Estimates, from a fitted model

Right, the ML-estimated bulk modulus B of FeAs2S4 is 34 GPa.
Right, the ML-estimated bulk modulus B of Ti2AlC0.11N0.89 is 180 GPa.
Right, the ML-estimated bulk modulus B of Mg0.57Fe2.43O4 is 220 GPa.
Right, the ML-estimated bulk modulus B of Er2 Te7 Ti2 is 38 GPa.